Estimated by a model fitted to DFT

| crystal | space group | case | method | remark | result |
|---|---|---|---|---|---|
| alpha-alumina | R-3c | C atom occupying an O lattice site next to a Cu interstitial defect (C_O–Cu_i) | estimated HSE06 | shallow levels aren't counted | transition level above valence band (+1/0) 3.66 eV |
| o-hafnium oxide | Pca21 | interstitial Hf next to interstitial O (Hf_i–O_i) | ML-HSE06 | - | binding energy (positive if they attract) (between neutral defects) 5.86 eV |
| 2H-molybdenum disulfide | - | Al atom occupying a Mo lattice site next to a Si atom occupying a Mo lattice site (Al_Mo–Si_Mo) | ML-HSE06 | shallow levels aren't counted | transition level above valence band (-2/-3) 0.88 eV |
| gallium nitride | - | interstitial Ga next to a H interstitial defect (Ga_i–H_i) | estimated HSE06 | shallow levels aren't counted | transition level below conduction band (+4/+2) 2.29 eV |
| aluminum nitride | - | Fe atom occupying an Al lattice site next to a Zn atom occupying an Al lattice site (Fe_Al–Zn_Al) | ML-estimated HSE06 | - | binding energy (positive if they attract) (Fe_Al(0) + Zn_Al(0) → Fe_Al–Zn_Al(0)) 0.34 eV |
| HfZrO4 | Pc | Sc on Zr's site next to interstitial H, an ordered alloy | ML-estimated HSE06 | - | binding energy (positive if they attract) (Sc_Zr(0) + H_i(+1) → Sc_Zr–H_i(+1)) 0.19 eV |
| zinc-blende GaAs | F-43m | Hf on Ga's site next to interstitial Na | ML-predicted HSE06 | shallow levels aren't counted | transition level above valence band (+2/0) 1.22 eV |
| cubic yttrium oxide | - | As atom occupying an Y lattice site next to a H interstitial defect (As_Y–H_i) | ML-HSE06 | - | binding energy (positive if they attract) (between neutral defects) 2.16 eV |
| wurtzite beryllium oxide | P63mc | O vacancy next to a Fe interstitial defect (V_O–Fe_i) | surrogate HSE06 | shallow levels aren't counted | transition level below conduction band (0/-1) 2.24 eV |
| wurtzite ZnO | P63mc | B on Zn's site next to Si on Zn's site | ML-HSE06 | - | binding energy (positive if they attract) (Fermi level at the valence band's top) -0.72 eV |
| ceria (CeO2) | Fm-3m | Be atom occupying a Ce lattice site next to an In atom occupying a Ce lattice site (Be_Ce–In_Ce) | ML-HSE06 | - | binding energy (positive if they attract) (Be_Ce(+2) + In_Ce(0) → Be_Ce–In_Ce(+2)) 0.94 eV |
| hexagonal La2O3 | P-3m1 | K on La's site next to interstitial O | estimated HSE06 | - | binding energy (positive if they attract) (K_La(0) + O_i(0) → K_La–O_i(0)) 1 eV |
| bixbyite In2O3 | Ia-3 | Mo on In's site next to Si on In's site | ML-estimated HSE06 | - | binding energy (positive if they attract) (Mo_In(+1) + Si_In(+1) → Mo_In–Si_In(+2)) -0.07 eV |
| zinc-blende SiGe | F-43m | Mn on Si's site next to P on Ge's site, an ordered alloy | ML-predicted HSE06 | shallow levels aren't counted | transition level above valence band (+1/0) 0.12 eV |
| HfSiO4 | I41/amd | Cd migration by the interstitial mechanism, zircon-type, charge 0 | estimated r2SCAN | - | migration barrier 0.27 eV |
| 2H-WSe2 | P63/mmc | B on W's site next to interstitial Li | surrogate HSE06 | - | binding energy (positive if they attract) (between neutral defects) 1.94 eV |
| β-silicon nitride | P63/m | Zn_i migration, q=0 | estimated r2SCAN | - | migration barrier 0.13 eV |
| silicon | - | Pt on a lattice site next to a N interstitial defect (Pt_Si–N_i) | surrogate HSE06 | shallow levels aren't counted | transition level above valence band (0/-1) 0.69 eV |
| monoclinic zirconia | - | Fe atom occupying a Zr lattice site next to a Ni interstitial defect (Fe_Zr–Ni_i) | ML-predicted HSE06 | shallow levels aren't counted | transition level above valence band (0/-1) 3.11 eV |
| indium phosphide | - | As atom occupying an In lattice site next to a Li atom occupying an In lattice site (As_In–Li_In) | ML-HSE06 | - | binding energy (positive if they attract) (Fermi level at the conduction band's bottom) 0.26 eV |
| 4H-silicon carbide | P63mc | Al atom occupying a C lattice site next to a Sc atom occupying a Si lattice site (Al_C–Sc_Si) | ML-predicted HSE06 | shallow levels aren't counted | transition level above valence band (+4/+3) 0.07 eV |
| rutile tin dioxide | P42/mnm | B atom occupying a Sn lattice site next to a Sn vacancy (B_Sn–V_Sn) | ML-estimated HSE06 | - | binding energy (positive if they attract) (B_Sn(-1) + v_Sn(0) → B_Sn–v_Sn(-1)) 1.04 eV |
| bixbyite scandium oxide | - | Cd atom occupying a Sc lattice site next to a Cl atom occupying an O lattice site (Cd_Sc–Cl_O) | estimated HSE06 | shallow levels aren't counted | transition level below conduction band (+4/+2) 5.51 eV |
| CaF2 | Fm-3m | Cl on F's site next to Sn on Ca's site | ML-predicted HSE06 | - | binding energy (positive if they attract) (between neutral defects) 0.7 eV |
| diamond-cubic Ge | Fd-3m | C on Ge's site next to Ni on Ge's site | ML-HSE06 | - | binding energy (positive if they attract) (between neutral defects) 0.36 eV |
| SnO | P4/nmm | Mn migration by the interstitial mechanism, tetragonal, charge +3 | surrogate HSE06 | - | migration barrier 0.68 eV |
| zinc selenide | - | Fe atom occupying a Zn lattice site next to a Co interstitial defect (Fe_Zn–Co_i) | estimated HSE06 | - | binding energy (positive if they attract) (between neutral defects) 0.3 eV |
| β-Ga2O3 | C2/m | vacancy of Ga next to a vacancy of Ga | ML-HSE06 | - | binding energy (positive if they attract) (v_Ga(-3) + v_Ga(-3) → v_Ga–v_Ga(-6)) -1.83 eV |
| zircon-type ZrSiO4 | - | Na atom occupying a Si lattice site next to a Ta atom occupying a Si lattice site (Na_Si–Ta_Si) | estimated HSE06 | shallow levels aren't counted | transition level above valence band (+2/+1) 0.88 eV |
| quartz (silica) | P3221 | P atom occupying a Si lattice site next to a H interstitial defect (P_Si–H_i) | ML-predicted HSE06 | shallow levels aren't counted | transition level above valence band (0/-2) 7.21 eV |
| carbon | Fd-3m | K on a lattice site next to a Co interstitial defect (K_C–Co_i) | estimated HSE06 | shallow levels aren't counted | transition level above valence band (0/-1) 2.33 eV |
| gallium phosphide | - | C atom occupying a P lattice site next to a W atom occupying a Ga lattice site (C_P–W_Ga) | ML-predicted HSE06 | - | binding energy (positive if they attract) (C_P(-1) + W_Ga(+1) → C_P–W_Ga(0)) 0.62 eV |